According to ML-r2SCAN+rVV10, Tl₂PuSbTe₄ in P2/m has a mh* of 0.53 mₑ.

At the ML-r2SCAN level, a (211)-oriented surface of V₂CoB₂ in P4/mbm shows a surface energy of 3.37 J/m2.

According to ML-r2SCAN+rVV10, the (011) surface of Ga2Al2SiSb2Se in P21212 has an ionization energy of 5.01 eV.

At the ML-HSE06+SOC level, the junction between HgMgTe (Hg fraction 0.1875) and HgCdTe (Hg fraction 0.125), (110) orientation, at the in-plane lattice constant of CdTe (remark: this method failed a lab check) shows a conduction band lineup (Hg₀.₁₂₅Cd₀.₈₇₅Te measured from Hg₀.₁₈₇₅Mg₀.₈₁₂₅Te) of -0.55 eV.

At the ML-r2SCAN with HSE06's shift level, Si₃₆.₇Ba₁.₁O₃₇.₃N₂₄.₉ glass (remark: a learned potential made the glass; this method failed a lab check) shows a predicted Tauc optical gap of 5.22 eV.

According to ML-r2SCAN+U, a neutral F vacancy defect in Sr₂Zn₃F₁₀ in P4₂mc (F-rich) has a defect formation energy of 5.44 eV.

According to ML-r2SCAN+rVV10, LiZr₂Rh₂CuSn₂ in R3m (temperature: 300) has a direction-averaged phonon thermal conductivity of the isotopically pure crystal at 300 K from the Boltzmann transport equation with r2SCAN of 1.55 W/mK.

According to ML-r2SCAN, Si-Y-La-Ti-O glass (cation ratio Si:Y:La:Ti = 81:9:6:4) (remark: a learned potential made the glass) has an energy of formation of -3.05 eV atom⁻¹.

According to ML-r2SCAN, LaPd3 on In2AsP(110) has an interfacial energy of -0.06 J/m2.

At the ML-r2SCAN+rVV10 with HSE06 band edges level, the cubic BaSnO₃ (100)/tetragonal ZrO₂ (001) interface shows a valence band lineup (BaSnO₃ measured from ZrO₂) of 0.95 eV.

According to ML-HSE06, CrGe₃O₈F₄₈ in C2/m has a predicted band gap Eg of 2.35 eV.

According to ML-r2SCAN, the YSn₃–4H-SiC (0001) interface has an interfacial energy of 1.19 J/m2.

At the ML-r2SCAN+rVV10 with HSE06 band edges level, a Te vacancy defect in NaTlTeS in Cc (in the growth that favours it most) (remark: further charges may be stable) shows a formation energy ΔEf with the Fermi level at the center of the bandgap of 1.08 eV.

According to ML-r2SCAN, a (101)-oriented surface of AgMg₂AlTe₄ in I-42m (from the bulk band edges) has an ionization energy of 5.69 eV.

At the ML-r2SCAN+U and HSE06 level, Ba₃ZnGe₃PdF₂₄ in P2₁ shows a static relative permittivity of 7.3.

According to ML-r2SCAN+U, K₂NaCeF₆ in Fm-3m has a shear modulus of elasticity of 17.5 GPa.